compound; symmetry; system; theory; E_form [eV]
LuNbO₄ (lutetium niobate); P2/c; Va_O× defect, O-rich; ML-r²SCANh; 6.0
Sr₂Au₂Si; C2/c; Va_Au× defect, Au-rich; ML-DFT-r2SCAN; 1.7
GaSb₃Te₃; R3̄m; Va_Te× defect, Te-rich; ML-r²SCAN+rVV10; 1.2
Be₂Cd₂ZnTe₅; I4̄m2; Va_Be× defect, Be-rich; ML-r²SCAN+rVV10; 2.1
CdBeS₂; I4̄2d; Va_S× defect, S-rich; ML-r²SCANh; 3.4
YMnFeO4; P21/c; neutral Fe vacancy, Fe-rich; ML-DFT-r2SCAN; 2.9
Co4Ag2Te3Se3; P-3m1; neutral Ag vacancy, Ag-rich; ML-r²SCAN+rVV10; -0.1
Ti₁₁Ni₄; P4₂/mnm; Va_Ni× defect, Ni-rich; ML-DFT-r2SCAN; 2.3
Ce6Y3FeCo2N9; P-43m; neutral N vacancy, N-rich; ML-DFT-r2SCAN; 2.7
CaU; P63/mmc; neutral Ca vacancy, Ca-rich; ML-DFT-r2SCAN; 1.6
Hf2Zr8Zn6Pt3; Pmmm; neutral Zr vacancy, Zr-rich; ML-DFT-r2SCAN; 2.0
Ba2NiSe3; Immm; neutral Se vacancy, Se-rich; ML-r²SCAN+rVV10; 2.0